Machine-learning estimates, not calculations

Compound & Symmetry & Case & Functional & Remark & Result \\
\hline
zinc-blende SiGe & - & complex of the Si vacancy and an extra, interstitial N atom, an ordered alloy & surrogate HSE06 & - & binding energy of the neutral pair 1.87 eV \\
silicon & - & complex of interstitial Mn and interstitial Mn & ML-HSE06 & - & binding energy (Fermi level at the conduction band's bottom) 1.13 eV \\
rutile SnO2 & - & F at a site normally held by O immediately neighbouring the Ti-on-Sn substitution & ML-HSE06 & shallow levels aren't counted & energy of the +2/+1 transition above the valence band top 0.06 eV \\
anatase (TiO2) & - & nearest-neighbour configuration of Al on the Ti sublattice and the Fe_Ti substitutional defect & estimated HSE06 & - & energy released by the reaction Al_Ti(0) + Fe_Ti(+1) → Al_Ti–Fe_Ti(+1) 0.41 eV \\
Ge & Fd-3m & Mg migration by the interstitial mechanism, diamond-cubic, charge 0 & ML-estimated HSE06 & - & long-range migration barrier 1.16 eV \\
monoclinic HfO2 & P21/c & nearest-neighbor pair of Si on the O site and an In_Hf substitution & ML-estimated HSE06 & shallow levels aren't counted & +3/+1 thermodynamic level (from VBM) 2.93 eV \\
zincite (ZnO) & - & complex of a single Al atom replacing Zn and N on the O sublattice at nearest-neighbour separation & surrogate HSE06 & shallow levels aren't counted & +1/0 level relative to the VBM 0.57 eV \\
antiferrodistortive SrTiO3 & - & Lu at a site normally held by Ti paired with one Y atom in place of a host Sr atom at nearest-neighbour distance & ML-estimated HSE06 & - & binding energy (attraction positive) for Lu_Ti(-1) + Y_Sr(+1) → Lu_Ti–Y_Sr(0) -0.09 eV \\